Estimated by a model fitted to DFT

Compound & Symmetry & Case & Theory & Result \\
\hline
diamond-cubic Ge & Fd-3m & Te on Ge's site next to interstitial K & ML-estimated HSE06 & binding energy (positive if they attract) (Te_Ge(+2) + K_i(+1) → Te_Ge–K_i(+3)) -0.5 eV \\
argutite (germanium(IV) oxide) & - & B at the Ge position paired with Al at the Ge position (BGe–AlGe) & ML-predicted HSE06 & binding energy (positive if they attract) (Al_Ge(-1) + B_Ge(-1) → Al_Ge–B_Ge(-2)) -0.3 eV \\
β-Ga2O3 & C2/m & Na on Ga's site next to Se on O's site & ML-estimated HSE06 & binding energy (positive if they attract) (Na_Ga(0) + Se_O(+4) → Na_Ga–Se_O(+4)) 4.86 eV \\
cubic boron nitride & - & defect pair of H in an interstitial position and a Cu dopant on a B site & ML-HSE06 & binding energy (positive if they attract) (Cu_B(-1) + H_i(+1) → Cu_B–H_i(0)) 2.2 eV \\
rutile tin(IV) oxide & P4$_{2}$/mnm & H interstitial defect paired with Hf at the Sn position ($\mathrm{H_{i}}$–$\mathrm{Hf_{Sn}}$) & ML-predicted HSE06 & binding energy (positive if they attract) (Hf_Sn(0) + H_i(+1) → Hf_Sn–H_i(+1)) 0.15 eV \\
indium gallium zinc oxide & P2/m & In vacancy defect paired with Sr at the In position (VIn–SrIn), an ordered alloy & surrogate HSE06 & binding energy (positive if they attract) (Sr_In(-1) + v_In(-2) → Sr_In–v_In(-3)) -0.13 eV \\
cuprite cuprous oxide & - & P-for-O substitution next to a B-for-Cu substitution & ML-predicted HSE06 & binding energy (positive if they attract) (B_Cu(0) + P_O(-1) → B_Cu–P_O(-1)) 0.83 eV \\
diamond cubic elemental silicon & Fd$\bar{3}$m & Fe interstitial defect paired with a Cr interstitial defect ($\mathrm{Fe_{i}}$–$\mathrm{Cr_{i}}$) & ML-HSE06 & binding energy (positive if they attract) (Fermi level at the valence band's top) 0.14 eV \\
bixbyite diindium trioxide & - & Sn at the In position paired with S at the O position (SnIn–SO) & ML-HSE06 & binding energy (positive if they attract) (S_O(+6) + Sn_In(+1) → S_O–Sn_In(+7)) -1.85 eV \\
monoclinic HfO2 & P21/c & Mg on Hf's site next to Si on O's site & estimated HSE06 & binding energy (positive if they attract) (Mg_Hf(-2) + Si_O(+6) → Mg_Hf–Si_O(+4)) 4.28 eV \\
alpha-quartz silicon(IV) oxide & - & Na interstitial defect paired with Ba at the Si position ($\mathrm{Na_{i}}$–$\mathrm{Ba_{Si}}$) & ML-estimated HSE06 & binding energy (positive if they attract) (Fermi level at the conduction band's bottom) 0.7 eV \\
zircon-type hafnium(IV) silicate & - & N interstitial defect paired with Ge at the Hf position ($\mathrm{N_{i}}$–$\mathrm{Ge_{Hf}}$) & surrogate HSE06 & binding energy (positive if they attract) (Ge_Hf(0) + N_i(-2) → Ge_Hf–N_i(-2)) 0.98 eV \\